# Output of a DFT surrogate (not simulated directly)

CdS(101̄0) contacted by ErAu by ML-r2SCAN with HSE06 band edges (remark: this method failed a lab check; 4f levels left out) → electron barrier -0.15 eV
c-BN(110) contacted by FeNi by ML-r2SCAN with HSE06 band edges (remark: this method failed a lab check) → electron barrier 3.00 eV
4H-SiC(0001) contacted by Re₂P by ML-r2SCAN with HSE06 band edges (remark: this method failed a lab check) → electron barrier 1.29 eV
AlGaN₂(0001) contacted by Cu₂Sb by ML-r2SCAN with HSE06 band edges (remark: this method failed a lab check) → electron barrier 1.58 eV
O-terminated diamond(111) contacted by NiSi₂ by ML-r2SCAN with HSE06 band edges (remark: this method failed a lab check) → electron barrier 3.01 eV
InGaP₂(110) contacted by Ir₂P by ML-r2SCAN with HSE06 band edges (remark: this method failed a lab check) → electron barrier 0.77 eV
InAlP₂(001) contacted by TiN by ML-r2SCAN with HSE06 band edges (remark: this method failed a lab check) → electron barrier 1.19 eV
Ti2AlC on ZnO(0001) by ML-r2SCAN with HSE06 band edges (remark: this method failed a lab check) → electron barrier -0.58 eV
SiGe(100) contacted by Ti₃Ir by ML-r2SCAN with HSE06 band edges (remark: this method failed a lab check) → electron barrier 0.48 eV
InGaAs₂(110) contacted by LaRu₂ by ML-r2SCAN with HSE06 band edges (remark: this method failed a lab check) → electron barrier -0.14 eV
Ni on 3C-SiC(001) by ML-r2SCAN with HSE06 band edges (remark: this method failed a lab check) → electron barrier 0.70 eV
4H-SiC(0001) contacted by SrGe by ML-r2SCAN with HSE06 band edges (remark: this method failed a lab check) → electron barrier 0.73 eV
Lu5Si3 on Si(001), with segregated As by ML-r2SCAN with HSE06 band edges (remark: this method failed a lab check) → electron barrier 0.17 eV
TaTe2 on AlSb(110) by ML-r2SCAN with HSE06 band edges (remark: this method failed a lab check) → electron barrier 1.08 eV
O-terminated diamond(100) contacted by Rh₂Ge by ML-r2SCAN with HSE06 band edges (remark: this method failed a lab check) → electron barrier 2.96 eV
GaN(0001̄) contacted by IrTe₂ by ML-r2SCAN with HSE06 band edges (remark: this method failed a lab check) → electron barrier 2.31 eV